According to ML-r2SCAN + spin-orbit coupling, Cs<sub>4</sub>AgIF<sub>2</sub> (P2/m) has a conduction-band spin-splitting constant α of 0.0000 eV Å. At the ML-r2SCAN + spin-orbit coupling level, In<sub>4</sub>TaF<sub>9</sub> (P-43m) shows a conduction-band spin-splitting constant α of 0.0738 eV Å. According to ML-r2SCAN + spin-orbit coupling, BaCu<sub>2</sub>SiSe<sub>3</sub>S (P1) has a conduction-band spin-splitting constant α of 0.0674 eV Å. At the ML-r2SCAN + spin-orbit coupling level, ZrPt<sub>2</sub>Br<sub>5</sub> (P3<sub>1</sub>) shows a conduction-band spin-splitting constant α of 0.1557 eV Å. According to ML-r2SCAN + spin-orbit coupling, ZnCd3SiP4 (Ia-3) has a conduction-band spin-splitting constant α of 0.0000 eV Å. At the ML-r2SCAN + spin-orbit coupling level, KLi<sub>3</sub>Ta<sub>8</sub>O<sub>22</sub> (P-1) shows a conduction-band spin-splitting constant α of 0.0000 eV Å. At the ML-r2SCAN + spin-orbit coupling level, Zr<sub>2</sub>SnO<sub>6</sub> (P-4c2) shows a conduction-band spin-splitting constant α of 0.0496 eV Å. At the ML-r2SCAN + spin-orbit coupling level, C<sub>12</sub>H<sub>22</sub>F<sub>4</sub>O<sub>10</sub> (P-1) shows a conduction-band spin-splitting constant α of 0.0000 eV Å.